Surrogate-model predictions:

Calculations on triclinic ordered SrBeZn0.5Hg0.5Se4 (space group P-1, triclinic) with ML-r2SCAN+rVV10 yield a formation energy of -1.02 eV/atom.
Calculations on orthorhombic germanium monosulfide (001) on top of hexagonal gallium nitride (10-10) with ML-r2SCAN+rVV10 (remark: this method failed a lab check) yield a work of separation of 1.03 J/m².